compound	space group	case	theory	remark	result
paracelsian (BaAl<sub>2</sub>Si<sub>2</sub>O<sub>8</sub>)	-	(100)-oriented surface, from the bulk band edges	ML-HSE	-	E<sub>vac</sub> − E<sub>VBM</sub> 8.42 eV
ReZr on amorphous HfSiO4	-	-	ML-r²SCAN	a learned potential made the glass	unrelaxed interfacial separation energy per unit area 2.45 J/m2
Ti4Ge(PO4)6	R3	-	ML-r²SCAN	without LO-TO splitting	highest optical phonon frequency at Γ 1241 1/cm
ScZrTa3Rh5	R3m	(11-20) surface	ML-r²SCAN	-	vacuum work function 4.23 eV